According to ML-r²SCAN+rVV10, the Mg (101̄0)/WS₂ monolayer contact has a unrelaxed work of separation of 0.5 J/m². At the ML-r²SCAN+rVV10 level, the Sb (011̄2)/WSSe monolayer (S side down) contact shows a unrelaxed work of separation of 0.3 J/m². At the ML-r²SCAN+rVV10 level, the graphite/PdSe₂ monolayer contact shows a unrelaxed work of separation of 0.3 J/m². According to ML-r²SCAN+rVV10, monolayer MoSi2N4 on IrO2(110) has a unrelaxed work of separation of 0.5 J/m².